Estimates for ideal, clean interfaces

With ML-r²SCAN+rVV10, we obtain for Pnnm RuSb2(101) grown on Fm-3m Li3Sb(100) an interfacial work of separation of 1.55 J m⁻².
With ML-r²SCAN+rVV10, we obtain for Im-3m Fe(111) on R-3m NiCl2(0001) (remark: this method failed a lab check: work of separation) an interfacial work of separation of 0.26 J m⁻².
With ML-r²SCAN+rVV10, we obtain for P63/m Nb3Se4(10-10) grown on P-3m1 Pr2O2S(0001) (remark: this method failed a lab check: work of separation) an interfacial work of separation of 0.97 J m⁻².
Calculations on Hf(0001) on Sn-ended Zr2SnC(0001) (211 MAX structure) with ML-r²SCAN+rVV10 (remark: this method has passed no lab check, and failed one on pairs that react) yield an interfacial work of separation of 3.54 J m⁻².
Calculations on Fm-3m NbC(100) grown on Pmmn Ag3Sn(100) with ML-r²SCAN+rVV10 yield an interfacial work of separation of 1.28 J m⁻².
Calculations on Fm-3m Pt(110) on P6/mmm ZrB2(0001) with ML-r²SCAN+rVV10 yield an interfacial work of separation of 6.26 J m⁻².
With ML-r²SCAN+rVV10, we obtain for Pn-3m SiC2N4(100) on Fm-3m YN(100) an interfacial work of separation of 0.99 J m⁻².
With ML-r²SCAN+rVV10, we obtain for Pnma Ba3GeO(010) grown on I4/mmm Ba4Sb2O(001) an interfacial work of separation of 0.79 J m⁻².
Calculations on Pm-3m Cu3Au(100) grown on Pnma SrNbO3(101) with ML-r²SCAN+rVV10 yield an interfacial work of separation of 1.78 J m⁻².
Calculations on I4/mcm Hf2Ge(211) grown on P4/mmm MnPt(110) with ML-r²SCAN+rVV10 yield an interfacial work of separation of 3.75 J m⁻².
Calculations on P3221 SiO2(10-10) grown on R-3c Cr2O3(01-12) with ML-r²SCAN+rVV10 yield an interfacial work of separation of 3.57 J m⁻².
Calculations on Fm-3m LaSe(100) on P4/nmm BaHCl(001) with ML-r²SCAN+rVV10 (remark: this method failed a lab check: work of separation) yield an interfacial work of separation of 0.84 J m⁻².
Calculations on Fm-3m Co2FeAl(111) on Cccm SrGa2Te4(010) with ML-r²SCAN+rVV10 (remark: this method failed a lab check: work of separation) yield an interfacial work of separation of 1.3 J m⁻².
Calculations on Pnnm CrB4(101) grown on Pm-3m LaZn(110) with ML-r²SCAN+rVV10 yield an interfacial work of separation of 2.8 J m⁻².
With ML-r²SCAN+rVV10, we obtain for Pnma PtGe(001) grown on Pnma ZrGe(001) an interfacial work of separation of 2.08 J m⁻².
Calculations on P42/mnm ZnF2(100) grown on I-4 InPS4(100) with ML-r²SCAN+rVV10 yield an interfacial work of separation of 0.53 J m⁻².